| compound | symmetry | theory | high-frequency dielectric constant ε∞ |
|---|---|---|---|
| monoclinic SrTeO3·H2O | P21/c | ML-DFT (r2SCAN) | 3.12 |
| hexagonal HgO | - | ML-r2SCAN and r2SCAN+rVV10 | 5.73 |
| rhombohedral SrMn(CO3)2 | R32 | ML-HSE06, on the structure from r2SCAN+U | 2.70 |
| CrSn4WN4O24 | C2/c | ML-hybrid DFT (HSE06) | 3.02 |